At the ML-r²SCAN+U level, thallium silver plutonium chloride (TlAgPuCl$_{5}$) (space group C2/c, no. 15) shows a ΔH$_{f}$ of -1.67 eV atom⁻¹. According to ML-DFT-r2SCAN, a Ta$_{2}$Co/AlGaN$_{2}$(000$\bar{1}$) Schottky contact has an interface energy of 0.99 J/m2.